Predictions of a model fitted to DFT for possibly hypothetical materials (not simulated directly).

[ML-r²SCAN] LaSc2Cu6GePt8 (space group No. 160): plasmonic figure of merit −ε′/ε″ at 633 nm = 0.16
[ML-r²SCAN] RuZn2Si (space group No. 194): plasmonic figure of merit −ε′/ε″ at 633 nm = 0.02
[ML-r²SCAN] ordered Zr1.5Ti0.5Zn (space group No. 123): plasmonic figure of merit −ε′/ε″ at 633 nm = 0.04
[ML-r²SCAN] Ba3Ga5CuSn (space group No. 9): plasmonic figure of merit −ε′/ε″ at 633 nm = 0.02
[ML-r²SCAN] Rh2GaZn (space group No. 59): plasmonic figure of merit −ε′/ε″ at 633 nm = 0.02
[ML-r²SCAN] Zr2FeBi (space group No. 10): plasmonic figure of merit −ε′/ε″ at 633 nm = 0.00
[ML-r²SCAN] SiZn (space group No. 166): plasmonic figure of merit −ε′/ε″ at 633 nm = 0.07
[ML-r²SCAN] Y4CuAu2Zn (space group No. 166): plasmonic figure of merit −ε′/ε″ at 633 nm = 0.26
[ML-r²SCAN] La2Ni4Ga3Ti (space group P-4m2): plasmonic figure of merit −ε′/ε″ at 633 nm = 0.19
[ML-r²SCAN] Sr3Ag4Bi4 (space group No. 71): plasmonic figure of merit −ε′/ε″ at 633 nm = 0.00
[ML-r²SCAN] PdPtP3In2 (space group No. 194): plasmonic figure of merit −ε′/ε″ at 633 nm = 0.03
[ML-r²SCAN] Fe2CoCu (space group No. 123): plasmonic figure of merit −ε′/ε″ at 633 nm = 0.33